Estimates for ideal, clean interfaces

[estimated r2SCAN+rVV10] ZrO2(111) [Fm-3m]/ZnF2(100) [P42/mnm] interface: work of separation = 1.65 J/m^2
[estimated r2SCAN+rVV10] AlAs(111)B [F-43m]/RbHoS2(0001) [R-3m] interface: work of separation = 0.52 J/m^2
[estimated r2SCAN+rVV10] Ce(001) on top of VC(110) (rock salt type) (remark: this method has passed no lab check, and failed one on pairs that react): work of separation = 4.47 J/m^2
[estimated r2SCAN+rVV10] CoSi(110) [P213]/Ta3B2(100) [P4/mbm] interface: work of separation = 5.22 J/m^2
[estimated r2SCAN+rVV10] Zn(0001) on top of CaO(001) (rock salt type) (remark: this method failed a lab check: a work of adhesion's change between two substrates): work of separation = 0.75 J/m^2
[estimated r2SCAN+rVV10] Pnma IrGe(001) on Ibam SiS2(110) (remark: this method failed a lab check: work of separation): work of separation = 0.43 J/m^2
[estimated r2SCAN+rVV10] PtCoO2(0001) [R-3m]/BiOI(001) [P4/nmm] interface (remark: this method failed a lab check: work of separation): work of separation = 1.3 J/m^2
[estimated r2SCAN+rVV10] Ga(111) [Cmce]/Nb3Te4(10-10) [P63/m] interface: work of separation = 1.25 J/m^2
[estimated r2SCAN+rVV10] AgMg(110) on top of BN(110) (zinc blende structure) (remark: this method failed its lab check): work of separation = 0.99 J/m^2
[estimated r2SCAN+rVV10] V(110) on WSi-ended W5Si3(110) (W5Si3 structure) (remark: this method has passed no lab check, and failed one on pairs that react): work of separation = 5.37 J/m^2
[estimated r2SCAN+rVV10] TaN(100) [Fm-3m]/MoB2(10-14) [R-3m] interface: work of separation = 3.22 J/m^2
[estimated r2SCAN+rVV10] LaZn5(0001) [P6/mmm]/ZrIr3(111) [Pm-3m] interface: work of separation = 4 J/m^2
[estimated r2SCAN+rVV10] Ba2BiSbO6(0001) [R-3]/La2O3(0001) [P-3m1] interface: work of separation = 0.68 J/m^2
[estimated r2SCAN+rVV10] TiN(001) on top of RuO2(110) (rutile type) (remark: this method has passed no lab check, and failed one on pairs that react): work of separation = 2.69 J/m^2
[estimated r2SCAN+rVV10] Sr3Sn2O7(100) [Cmcm]/Cu3TaSe4(100) [P-43m] interface: work of separation = 0.92 J/m^2
[estimated r2SCAN+rVV10] Ga(010) on top of NiSi(011) (MnP type) (remark: this method has passed no lab check, and failed one on pairs that react): work of separation = 2.23 J/m^2